Q: What does ML-r2SCAN give for Sc2Ta2IrO11 (P-1)?
A: The hole mass is 4.0 m_e.

Task: estimate the ML-r2SCAN+rVV10 result for KPbYBr6 (P-31c).
Answer: hole mass 7.0 m_e

Q: What does ML-r2SCAN+rVV10 give for As12H36N4ClF3 (P-1)?
A: The hole mass is 7.7 m_e.

Q: What does ML-r2SCAN+rVV10 give for C16H16N2 (P-3)?
A: The hole mass is 5.9 m_e.

Task: estimate the ML-r2SCAN result for La3IrSiSe7 (I-4).
Answer: hole mass 2.23 m_e

Q: What does ML-r2SCAN+rVV10 give for Ag3Pr3ZrS8 (R-3m)?
A: The hole mass is 0.76 m_e.

Task: estimate the ML-r2SCAN result for Ti15Sb20Pd8Pt12 (I-42m).
Answer: hole mass 1.41 m_e

Q: What does ML-r2SCAN+rVV10 give for CsLiPaTe3 (P21/m)?
A: The hole mass is 20.1 m_e.

Q: What does ML-r2SCAN+rVV10 give for LaInSe3 (C2/m)?
A: The hole mass is 0.81 m_e.

Q: What does ML-r2SCAN+rVV10 give for Cs4KTl3Br8 (R-3m)?
A: The hole mass is 4.0 m_e.

Task: estimate the ML-r2SCAN+rVV10 result for Sr8I3O5F3 (C2/m).
Answer: hole mass 5.6 m_e

Q: What does ML-r2SCAN+U give for Sc2VO5 (P1)?
A: The hole mass is 9.9 m_e.

Q: What does ML-r2SCAN+U give for CuNiSi2O6 (C2/c)?
A: The hole mass is 11.3 m_e.

Q: What does ML-r2SCAN+rVV10 give for K2GeBr4 (P3112)?
A: The hole mass is 1.82 m_e.

Task: estimate the ML-HSE06 with spin-orbit coupling where it matters, averaged at 300 K result for SrYAgTe3 (Cmcm).
Answer: mean hole mass in HSE06 0.43 mₑ

Q: What does ML-r2SCAN+rVV10 give for Li2HgSnSe4 (I-4)?
A: The hole mass is 0.92 m_e.